ML-HSE06 on a learned potential's paths predicts that interstitial cadmium diffusion in ordered CdSe0.25S0.75 in No. 215 (ion charge: 2, path: the easiest) has an activation energy for migration of 0.56 eV.

ML-DFT-r2SCAN gives YMg2Al9 intermetallic in No. 143 a ΔEf of -0.10 eV/atom.